Machine-learning estimates, not calculations

Task: estimate the ML-HSE06 hybrid DFT result for B on Be's site next to Si on O's site in wurtzite BeO in P63mc.
Answer: binding energy (positive if they attract) (B_Be(+1) + Si_O(-1) → B_Be–Si_O(0)) 2.82 eV

Q: What does ML-HSE06 hybrid DFT give for the gallium–germanium complex (Ga$_\text{i}$–Ge$_\text{Ga}$) in wurtzite GaN in P6$_3$mc?
A: The binding energy (positive if they attract) (Ge_Ga(+1) + Ga_i(+1) + 2 e⁻ → Ge_Ga–Ga_i(0)) is 0.37 eV.

Q: What does estimated HSE06 hybrid DFT give for the lithium–antimony complex (Li$_\text{i}$–Sb$_\text{Si}$) in zinc-blende SiGe (alloy with ordered site occupancy)?
A: The binding energy (positive if they attract) (between neutral defects) is 0.11 eV.

Q: What does estimated HSE06 hybrid DFT give for the silicon–magnesium complex (Si$_\text{Se}$–Mg$_\text{Zn}$) in sphalerite ZnSe?
A: The binding energy (positive if they attract) (Mg_Zn(0) + Si_Se(0) → Mg_Zn–Si_Se(0)) is 0.14 eV.

Q: What does ML-predicted HSE06 hybrid DFT give for the scandium–nitrogen complex (Sc$_\text{Hf}$–N$_\text{O}$) in monoclinic HfO$_2$ in P2$_1$/c?
A: The binding energy (positive if they attract) (N_O(+4) + Sc_Hf(0) → N_O–Sc_Hf(+4)) is 1.66 eV.

Task: estimate the surrogate HSE06 hybrid DFT result for the magnesium–beryllium complex (Mg$_\text{Zr}$–Be$_\text{Zr}$) in m-ZrO$_2$.
Answer: binding energy (positive if they attract) (Be_Zr(0) + Mg_Zr(-2) → Be_Zr–Mg_Zr(-2)) 1 eV

Q: What does estimated HSE06 hybrid DFT give for the lithium–chlorine complex (Li$_\text{Ga}$–Cl$_\text{O}$) in beta-Ga$_2$O$_3$?
A: The binding energy (positive if they attract) (Cl_O(+1) + Li_Ga(0) → Cl_O–Li_Ga(+1)) is 1.2 eV.

Task: estimate the ML-HSE06 hybrid DFT result for the potassium–molybdenum complex (K$_\text{i}$–Mo$_\text{La}$) in A-type La$_2$O$_3$.
Answer: binding energy (positive if they attract) (Mo_La(0) + K_i(+1) → Mo_La–K_i(+1)) 0.34 eV